Estimated by a model fitted to DFT

Si, pair made of a Ni interstitial and a vanadium interstitial by estimated HSE06 hybrid DFT (remark: shallow levels aren't counted) -> trap level Et − Ev (0/+) 0.89 eV
C in Fd-3m, Sb on C's site next to interstitial Ni by ML-predicted HSE06 hybrid DFT (remark: shallow levels aren't counted) -> trap level Et − Ev (0/+) 2.8 eV
rutile TiO₂, pair made of Cl replacing O and N replacing O by ML-estimated HSE06 hybrid DFT (remark: shallow levels aren't counted) -> trap level Et − Ev (0/5+) 1.56 eV
HfO₂ in Pca2₁, pair made of W replacing Hf and Y replacing Hf by surrogate HSE06 hybrid DFT (remark: shallow levels aren't counted) -> trap level Et − Ev (7-/5-) 5.89 eV